Machine-learning estimates (not first-principles results).

With ML-PBEsol, we obtain for the (310) surface of NpTi4N5 (I4/m) a WF of 2.57 eV.
With ML-r²SCAN+rVV10 with HSE06 band edges, we obtain for a Bi2Ir2O7(100) (Fd-3m)/AlGaN2(010) (Pmc21) [wurtzite (10-10)] Schottky contact (remark: this method failed a lab check) an electron injection barrier of 2.56 eV.
With ML-r²SCAN+rVV10 with HSE06 band edges, we obtain for a Ba3Nb2O8(0001) (R-3m)/CaPtO3(110) (Cmcm) junction a valence band lineup (Ba3Nb2O8 measured from CaPtO3) of -1.84 eV.
With an ML model of a learned potential, we obtain for amorphous As51La46Sc3 oxynitride with 23% N a density (d) of 5.27 g/cc.